Estimates, from a fitted model

For each compound: ML-estimated atomic volume [Å³]; ML-estimated Debye temperature [K]; ML-estimated melting point [K]
As₂BCsGaHO₉ | 13.60 355 1120
Ga₇H₅O₁₄Rb₂ | 11.91 399 1231
O₄PRbSr | 14.86 370 1595
SmAu4Ga | 18.80 180 1214
Ta₅W₄ | 16.95 296 3092
AuI₃Li (P2₁/c, no. 14) | 32.9 113 620
Ag₂CsH₂O₁₀V₃ | 13.74 265 841
Ir₂Si₂V | 14.02 320 1853